Estimated by a model fitted to DFT

At the ML-predicted r2SCAN+rVV10 level, Pnma ThS2(001) on P-3m1 PtS2(0001) shows an ideal work of separation of 0.45 J/m^2.

At the ML-predicted r2SCAN+rVV10 level, the Ba$_2$SnO$_4$(001) (I4/mmm)/K$_3$As(0001) (P6$_3$/mmc) interface shows an ideal work of separation of 0.44 J/m^2.

According to ML-predicted r2SCAN+rVV10, RuAl(110) on NaTaO3(120) (orthorhombic perovskite structure) (remark: this method failed a lab check: a work of adhesion's change between two substrates) has an ideal work of separation of 1.15 J/m^2.

At the ML-predicted r2SCAN+rVV10 level, the C(0001) (P6$_3$/mmc)/As$_2$S$_3$(010) (P2$_1$/c) interface (remark: this method failed a lab check: work of separation) shows an ideal work of separation of 0.23 J/m^2.

At the ML-predicted r2SCAN+rVV10 level, the Ir(111) (Fm$\bar{3}$m)/SrPd$_5$(10$\bar{1}$0) (P6/mmm) interface shows an ideal work of separation of 3.51 J/m^2.

At the ML-predicted r2SCAN+rVV10 level, the BaZrO$_3$(100) (Pm$\bar{3}$m)/LaOCl(001) (P4/nmm) interface shows an ideal work of separation of 0.68 J/m^2.

According to ML-predicted r2SCAN+rVV10, the Ce(111)/MoN(0001) interface (remark: this method has passed no lab check, and failed one on pairs that react) has an ideal work of separation of 4.15 J/m^2.

According to ML-predicted r2SCAN+rVV10, the Ag$_2$SO$_4$(011) (Fddd)/TiCoSb(110) (F$\bar{4}$3m) interface has an ideal work of separation of 1.86 J/m^2.

According to ML-predicted r2SCAN+rVV10, the TiH$_2$(101) (I4/mmm)/MgI$_2$(0001) (P$\bar{3}$m1) interface (remark: this method failed a lab check: work of separation) has an ideal work of separation of 0.2 J/m^2.

According to ML-predicted r2SCAN+rVV10, the ScSb(100) (Fm$\bar{3}$m)/LiF(100) (Fm$\bar{3}$m) interface (remark: this method failed a lab check: work of separation) has an ideal work of separation of 0.35 J/m^2.

At the ML-predicted r2SCAN+rVV10 level, the NbN(10$\bar{1}$2) (P$\bar{6}$m2)/BaZnOS(010) (Cmcm) interface (remark: this method failed a lab check: work of separation) shows an ideal work of separation of 1.34 J/m^2.

According to ML-predicted r2SCAN+rVV10, Im-3 IrAs3(110) on Fm-3m LiI(110) has an ideal work of separation of 0.76 J/m^2.

At the ML-predicted r2SCAN+rVV10 level, the Fe(110) (Im$\bar{3}$m)/NbTe$_2$(20$\bar{1}$) (C2/m) interface shows an ideal work of separation of 1.75 J/m^2.

At the ML-predicted r2SCAN+rVV10 level, the Na(110)/WSi$_2$(101) interface (remark: this method has passed no lab check, and failed one on pairs that react) shows an ideal work of separation of 1.57 J/m^2.

At the ML-predicted r2SCAN+rVV10 level, I41/amd Sn(110) on Cmcm TiSi2(021) shows an ideal work of separation of 1.52 J/m^2.

At the ML-predicted r2SCAN+rVV10 level, the Zr(0001) (P6$_3$/mmc)/LaMg$_2$(111) (Fd$\bar{3}$m) interface shows an ideal work of separation of 2.48 J/m^2.